# Estimates from a network trained on simulations for materials that may not exist

a CuPd(110)/SrO-terminated SrTiO3(001) stack was studied in ML-r2SCAN+rVV10 with HSE06 band edges, where its electron barrier height equals 1.5 eV.